Machine-learning estimates, not calculations

{"compound": "WS2", "space_group": "P63/mmc", "system": "0 state of diffusing Mo interstitials, bulk 2H", "method": "estimated r2SCAN", "diffusion barrier [eV]": 1.37}
{"compound": "rutile GeO2", "system": "Sc substituting for Ge immediately neighbouring a single Al atom replacing Ge", "method": "ML-predicted HSE06", "neutral-state association energy [eV]": 0.75}
{"compound": "ferroelectric orthorhombic HfO2", "system": "Al on Hf's site next to interstitial O", "method": "ML-estimated HSE06", "binding energy (positive if they attract) (Al_Hf(-1) + O_i(-2) → Al_Hf–O_i(-3)) [eV]": 0.2}
{"compound": "wurtzite ZnO", "system": "one Ni atom in an interstitial position and the Na interstitial side by side", "method": "surrogate HSE06", "remark": "shallow levels aren't counted", "ε(+2/+1) measured down from the conduction band edge [eV]": 0.77}
{"compound": "HfZrO4", "space_group": "Pc", "system": "Fe on Hf's site next to Sr on Zr's site, an ordered alloy", "method": "ML-estimated HSE06", "binding energy for E_F pinned at the host's own trapped hole's level [eV]": 0.26}
{"compound": "α-BeO", "system": "nearest-neighbor pair of rhenium in place of one beryllium atom and phosphorus replacing an oxygen atom", "method": "ML-predicted HSE06", "remark": "shallow levels aren't counted", "-1/-2 ionization level above the VBM [eV]": 8}
{"compound": "zinc-blende GaSb", "space_group": "F-43m", "system": "Zn in place of one Ga atom beside Re on the Ga site", "method": "surrogate HSE06", "binding energy for all-neutral constituents [eV]": 0.55}
{"compound": "w-AlN", "system": "nearest-neighbor pair of a Mg_Al substitution and Cl in place of one N atom", "method": "estimated HSE06", "binding energy in the neutral charge state [eV]": 5.16}
{"compound": "YOF", "system": "interstitial Ti in charge state 0, rhombohedral", "method": "ML-estimated r2SCAN", "rate-limiting migration barrier [eV]": 1.78}
{"compound": "hexagonal La2O3", "space_group": "P-3m1", "system": "nearest-neighbour pair of S on the O sublattice and the Zr-on-La substitution", "method": "surrogate HSE06", "reaction energy gain for S_O(0) + Zr_La(-1) → S_O–Zr_La(-1) [eV]": 0.79}
{"compound": "α-Al2O3", "system": "F on O's site next to Sn on Al's site", "method": "ML-HSE06", "remark": "shallow levels aren't counted", "transition level above valence band (+2/0) [eV]": 4.84}
{"compound": "zinc-blende GaAs", "space_group": "F-43m", "system": "Fe atom at an interstitial site beside Si at an As site", "method": "surrogate HSE06", "pair binding energy at total charge -1 [eV]": 0.15}
{"compound": "bixbyite In2O3", "system": "complex of a Cu atom occupying an In site and Nb substituting for In", "method": "ML-HSE06", "complex binding energy for total charge 0 [eV]": 1.81}
{"compound": "monoclinic ZrO2", "space_group": "P21/c", "system": "nearest-neighbor pair of an extra, interstitial nitrogen atom and a Zn_Zr substitution", "method": "ML-estimated HSE06", "remark": "shallow levels aren't counted", "+3/+1 thermodynamic level (from VBM) [eV]": 0.81}
{"compound": "alpha-GaN", "system": "As_N substitutional defect next to Ta at a site normally held by Ga", "method": "ML-predicted HSE06", "energy lowering upon pairing, As_N(0) + Ta_Ga(+2) → As_N–Ta_Ga(+2) [eV]": 0.13}
{"compound": "β-Ga2O3", "space_group": "C2/m", "system": "La at a Ga site next to a N atom occupying an O site", "method": "ML-predicted HSE06", "neutral complex dissociation energy [eV]": -0.35}
{"compound": "diamond cubic Si", "system": "pair made of substitutional tin and an interstitial vanadium atom", "method": "estimated HSE06 hybrid DFT", "binding energy E_b (Fermi level in the middle of the gap, energy cost of separating the pair) [eV]": 0.17}
{"compound": "zinc-blende InP", "system": "F interstitial paired with an extra, interstitial Fe atom", "method": "ML-HSE06", "remark": "shallow levels aren't counted", "ε(0/-1) measured down from the conduction band edge [eV]": 0.05}
{"compound": "2H-MoS2", "system": "1NN complex of P at a site normally held by S with As on the S sublattice", "method": "ML-estimated HSE06", "binding energy of the 0 complex [eV]": 0.43}
{"compound": "Mo", "system": "La on Mo moving with a neighbouring V_Mo, bcc", "method": "surrogate r2SCAN", "migration barrier [eV]": 1.79}
{"compound": "C-type Y2O3", "system": "Nb substituting for Y next to a Li atom at an interstitial site", "method": "ML-predicted HSE06", "remark": "shallow levels aren't counted", "transition level above valence band (+2/+1) [eV]": 3.8}
{"compound": "crystalline InGaZnO4, with Ga and Zn ordered in rows", "system": "nearest-neighbor pair of the In vacancy and Be at a Zn site", "method": "surrogate HSE06", "fixed-charge binding energy (q = +1) [eV]": 0.57}
{"compound": "Ag", "system": "O_Ag–V_Ag pair, fcc", "method": "ML-estimated r2SCAN", "long-range migration barrier [eV]": 0.45}
{"compound": "Cu2O", "space_group": "Pn-3m", "system": "substitutional Fe on the Cu site in the first coordination shell of Ca substituting for Cu", "method": "ML-estimated HSE06", "energy released by the reaction Ca_Cu(+1) + Fe_Cu(0) → Ca_Cu–Fe_Cu(+1) [eV]": 0.28}